Estimates for ideal, clean interfaces

Compound & Theory & Remark & W$_{sep}$ [J m⁻²] \\
\hline
Mo$_{2}$C(101) (Pbcn) deposited on V$_{2}$O$_{5}$(001) (P2$_{1}$/m) & surrogate r2SCAN+rVV10 & this method failed a lab check: work of separation & 3.17 \\
P63mc Ru7B3(0001) on Pnma ThS2(001) & surrogate r2SCAN+rVV10 & this method failed a lab check: work of separation & 2.55 \\